Surrogate-model predictions

Q: What does ML-estimated HSE06 hybrid DFT give for the complex formed by Sc substituting for Mo and H at an interstitial site in 2H-moly disulfide?
A: The binding energy (positive if they attract) (Sc_Mo(-2) + H_i(+1) → Sc_Mo–H_i(-1)) is 1.26 eV.

Task: estimate the ML-estimated HSE06 hybrid DFT result for the complex formed by Hf substituting for Ga and Li substituting for Ga in gallium mononitride (remark: shallow levels aren't counted).
Answer: transition level above valence band (0/-1) 0.73 eV

Task: estimate the estimated HSE06 hybrid DFT result for the complex formed by B substituting for C and Be substituting for C in 3C-carborundum.
Answer: binding energy (positive if they attract) (between neutral defects) 1.17 eV

Task: estimate the ML-HSE06 hybrid DFT result for the complex formed by Hf substituting for Ce and the Ce vacancy in ceria (ceric oxide) (remark: shallow levels aren't counted).
Answer: transition level above valence band (-1/-2) 1.4 eV

Q: What does estimated HSE06 hybrid DFT give for the complex formed by P substituting for O and the Sn vacancy in tetragonal rutile tin(IV) oxide?
A: The binding energy (positive if they attract) (P_O(+4) + v_Sn(0) → P_O–v_Sn(+4)) is 7.92 eV.

Task: estimate the surrogate HSE06 hybrid DFT result for F on O's site next to La on Hf's site in HfO2 [Pca21] (remark: shallow levels aren't counted).
Answer: transition level above valence band (+2/+1) 0.42 eV

Q: What does ML-estimated HSE06 hybrid DFT give for the complex formed by F substituting for O and Na at an interstitial site in alpha-quartz silicon(IV) oxide [No. 154]?
A: The binding energy (positive if they attract) (between neutral defects) is 4.2 eV.

Task: estimate the estimated HSE06 hybrid DFT result for the complex formed by I substituting for Se and the Se vacancy in zinc monoselenide.
Answer: binding energy (positive if they attract) (I_Se(+1) + v_Se(+2) → I_Se–v_Se(+3)) -0.58 eV

Task: estimate the surrogate HSE06 hybrid DFT result for the complex formed by C substituting for O and W substituting for Ga in monoclinic gallium sesquioxide.
Answer: binding energy (positive if they attract) (C_O(0) + W_Ga(+1) → C_O–W_Ga(+1)) 1.15 eV

Q: What does ML-HSE06 hybrid DFT give for S-vacancy-assisted migration of S-site F in zinc-blende ZnS (+1 charge state)?
A: The migration barrier is 2.54 eV.

Q: What does estimated HSE06 hybrid DFT give for the complex formed by Sc at a substitutional site and O at an interstitial site in carbon [No. 227]?
A: The binding energy (positive if they attract) (Sc_C(+1) + O_i(0) → Sc_C–O_i(+1)) is 3.6 eV.

Q: What does ML-estimated r2SCAN meta-GGA give for I migration by the interstitial mechanism in GaAs [F-43m] (zinc-blende, charge -1)?
A: The migration barrier is 0.96 eV.

Q: What does ML-predicted HSE06 hybrid DFT give for Seᵢ migration in corundum aluminum(III) oxide (+2 charge state)?
A: The migration barrier is 2.5 eV.

Q: What does ML-predicted HSE06 hybrid DFT give for the complex formed by F substituting for O and Mn at an interstitial site in disilicon dinitride oxide [No. 36] (remark: shallow levels aren't counted)?
A: The transition level above valence band (+3/+2) is 1.03 eV.

Q: What does ML-predicted HSE06 hybrid DFT give for the complex formed by Ti substituting for Zr and Cu at an interstitial site in monoclinic zirconium(IV) oxide [No. 14] (remark: shallow levels aren't counted)?
A: The transition level above valence band (0/-1) is 4.76 eV.

Task: estimate the ML-predicted HSE06 hybrid DFT result for the complex formed by C substituting for Al and Cl substituting for N in aluminium nitride (remark: shallow levels aren't counted).
Answer: transition level above valence band (+3/+2) 2.5 eV

Q: What does ML-HSE06 hybrid DFT give for the complex formed by Mn at an interstitial site and the Si self-interstitial in elemental silicon (remark: shallow levels aren't counted)?
A: The transition level above valence band (+1/0) is 0.91 eV.

Task: estimate the estimated HSE06 hybrid DFT result for Ag on In's site next to Fe on In's site in InGaZnO4 [P2/m] (an ordered alloy) (remark: shallow levels aren't counted).
Answer: transition level above valence band (-1/-2) 1.59 eV

Q: What does ML-HSE06 hybrid DFT give for the complex formed by Al substituting for W and Ta substituting for W in tungstenite (tungsten(IV) sulfide) [No. 194]?
A: The binding energy (positive if they attract) (between neutral defects) is -0.21 eV.

Q: What does estimated HSE06 hybrid DFT give for Srᵢ migration in germanium (+2 charge state)?
A: The migration barrier is 1.44 eV.

Task: estimate the ML-HSE06 hybrid DFT result for Iᵢ migration in α-quartz germanium(IV) oxide (+1 charge state).
Answer: migration barrier 0.87 eV

Task: estimate the ML-HSE06 hybrid DFT result for the complex formed by Ni substituting for Ti and Y substituting for Ti in rutile titanium(IV) oxide [No. 136].
Answer: binding energy (positive if they attract) (between neutral defects) 0.47 eV

Q: What does ML-estimated HSE06 hybrid DFT give for the complex formed by Fe substituting for Cu and the O vacancy in cuprite (red copper oxide)?
A: The binding energy (positive if they attract) (Fermi level at mid-gap) is 0.11 eV.

Q: What does estimated HSE06 hybrid DFT give for the complex formed by Fe substituting for Ga and Mg substituting for In in CuAu-type InGaAs₂ (alloy with ordered site occupancy)?
A: The binding energy (positive if they attract) (Fermi level at the conduction band's bottom) is -0.26 eV.